Machine-learning estimates, not calculations

Within estimated DFT-HSE06, P on B's site next to Y on B's site in cubic BAs [F-43m] (remark: shallow levels aren't counted) is found to have a donor level (1+/0) below Ec of 0.56 eV.

Within ML-DFT-HSE06, Sc on La's site next to interstitial H in rhombohedral LaAlO3 [R-3c] (remark: shallow levels aren't counted) is found to have a double donor level (2+/1+) below Ec of 5.3 eV.

The S(O)–Y(Ga) center in indium gallium zinc oxide InGaZnO4 [P2/m] (ordered arrangement of the alloy atoms) was studied in estimated DFT-HSE06 (remark: shallow levels aren't counted), where its transition level (5+/4+) above Ev equals 0.07 eV.

Within ML-predicted DFT-HSE06, the I(O)–Ta(Hf) center in monoclinic HfO2 is found to have an Eb ((I(O)–Ta(Hf))[2-] formed from I(O)[1-] + Ta(Hf)[1-], energy cost of separating the pair) of 0.91 eV.

Be on La's site next to a vacancy of O in hexagonal La2O3 [P-3m1] was studied in ML-estimated DFT-HSE06 (remark: shallow levels aren't counted), where its transition level (3-/4-) above Ev equals 5.17 eV.

Within ML-predicted DFT-HSE06, the O(N)–K(i) center in β-Si3N4 [P6_3/m] is found to have an Eb (neutral pair from neutral constituents, energy cost of separating the pair) of 3.16 eV.

Within ML-estimated DFT-HSE06, the C(i)–H(i) center in corundum (Al2O3) is found to have an Eb (neutral pair from neutral constituents, energy cost of separating the pair) of 3.13 eV.

Within ML-predicted DFT-HSE06, the As(N)–Fe(Al) center in aluminum nitride AlN is found to have an Eb ((As(N)–Fe(Al))[1-] formed from As(N)[0] + Fe(Al)[1-], energy cost of separating the pair) of 0.52 eV.